Estimates, from a fitted model

Does anyone have the ML-estimated T_m of Rb10Nd3InI4Br18 handy?
It's 1001 K.
Importantly, the ML-estimated T_m of Li3ScS4 is 1200 kelvins.